{"formula": "Cs2LiBiF6", "sg": "Fm-3m", "xc": "ML-r2SCAN meta-GGA", "valence-band density-of-states effective mass [m0]": 10.1}
{"formula": "monoclinic NbTlOP4", "sg": "C2, No. 5", "xc": "ML-r2SCAN+rVV10", "valence-band density-of-states effective mass [m0]": 1.66}
{"formula": "rhombohedral BiLaSbI3", "sg": "R3, No. 146", "xc": "ML-r2SCAN+rVV10", "valence-band density-of-states effective mass [m0]": 2.15}
{"formula": "C2H4N3O4PZn", "sg": "Pca21", "xc": "ML-r2SCAN meta-GGA", "valence-band density-of-states effective mass [m0]": 11.2}
{"formula": "monoclinic gadolinium hafnate (Gd2Hf2O7)", "sg": "C2/m, No. 12", "xc": "ML-r2SCAN meta-GGA", "valence-band density-of-states effective mass [m0]": 4.1}
{"formula": "hexagonal PtZn3Er4Ba4O15", "sg": "P6_3mc, No. 186", "xc": "ML-r2SCAN meta-GGA", "valence-band density-of-states effective mass [m0]": 8.8}
{"formula": "monoclinic C3SO6", "sg": "C2, No. 5", "xc": "ML-r2SCAN meta-GGA", "valence-band density-of-states effective mass [m0]": 7.9}
{"formula": "monoclinic Sc2Cr2Sr3O10", "sg": "Pc, No. 7", "xc": "ML-r2SCAN+U", "valence-band density-of-states effective mass [m0]": 6.3}
{"formula": "monoclinic Y4Te3O4", "sg": "C2/m, No. 12", "xc": "ML-r2SCAN+rVV10", "valence-band density-of-states effective mass [m0]": 1.73}
{"formula": "triclinic C28F32Br2MgN8O2", "sg": "P-1, No. 2", "xc": "ML-r2SCAN+rVV10", "valence-band density-of-states effective mass [m0]": 11.3}
{"formula": "AgNpCl6", "sg": "C2/m", "xc": "ML-r2SCAN+rVV10", "valence-band density-of-states effective mass [m0]": 3.40}
{"formula": "ScCu3Si4O12", "sg": "Im-3", "xc": "ML-r2SCAN+U", "valence-band density-of-states effective mass [m0]": 9.2}